Estimated by a model fitted to DFT

At the ML-estimated r²SCAN+rVV10 level, hexagonal Tc(0001)/cubic GaN(111)A (remark: this method failed a lab check: work of separation) shows a work of separation of 4 J m-2.
At the ML-estimated r²SCAN+rVV10 level, hexagonal WC(11-20)/cubic NaI(100) (remark: this method failed a lab check: work of separation) shows a work of separation of 0.6 J m-2.
According to ML-estimated r²SCAN+rVV10, a Zr(0001) coating on Nb2C(01−12) (remark: this method has passed no lab check, and failed one on pairs that react) has a work of separation of 3.8 J m-2.
According to ML-estimated r²SCAN+rVV10, Fd-3m HfMo2(111) on Cmcm TlI(010) (remark: this method failed a lab check: work of separation) has a work of separation of 1.4 J m-2.
According to ML-estimated r²SCAN+rVV10, cubic Ac(111)/cubic CoGa(110) has a work of separation of 2.5 J m-2.
According to ML-estimated r²SCAN+rVV10, orthorhombic SrH2(011)/tetragonal CsN3(100) has a work of separation of 0.8 J m-2.
According to ML-estimated r²SCAN+rVV10, P42/mnm GeO2(110) on C2/m Lu2Si2O7(110) has a work of separation of 0.9 J m-2.
According to ML-estimated r²SCAN+rVV10, cubic SrMg(110)/orthorhombic Co2Si(101) has a work of separation of 2.6 J m-2.